At the ML-DFT-PBEsol level, the AuLiO(110) surface (space group I4/mmm, No. 139) shows an ionization energy of 4.6 eV.
According to ML-DFT (LDA), the Sc2Te3(0001) surface (space group R-3m, No. 166) has an ionization energy of 5.8 eV.
At the ML-r²SCAN+rVV10 level, the C2O7Se(10-3) surface (space group P21, No. 4) shows an ionization energy of 8.7 eV.
According to ML-r²SCAN+rVV10, the HgAgI2(010) surface (space group P-1, No. 2) has an ionization energy of 6.1 eV.
According to ML-DFT-r2SCAN, the ZrO2(331) surface (space group Fm-3m, No. 225) has an ionization energy of 6.4 eV.
According to ML-DFT-r2SCAN, the Np4KO12(201) surface (space group C2/m, No. 12) has an ionization energy of 5.8 eV.
At the ML-DFT-r2SCAN level, the (11-21) surface of SrScAsF2 (space group P63mc) shows an ionization energy of 3.9 eV.
According to ML-r²SCAN+rVV10, the ZrYONS(01-12) surface (space group P-3m1, No. 164) has an ionization energy of 5.0 eV.
At the ML-DFT-r2SCAN level, the (11-23) surface of Cd5Te4Se (space group P3m1) shows an ionization energy of 5.6 eV.
At the ML-DFT-r2SCAN level, the (11-2) surface of ZrGeO4 (space group P21/c) shows an ionization energy of 7.8 eV.
According to ML-DFT-r2SCAN, the (111) surface of Ba2MgH6 (space group Fm-3m) has an ionization energy of 4.2 eV.
At the ML-r²SCAN+rVV10 level, the AlPNCl5(110) surface (space group P-1, No. 2) shows an ionization energy of 7.7 eV.